Properties predicted by machine learning (not calculations)

* WO2ClF (Cc): ML-r2SCAN static dielectric constant 11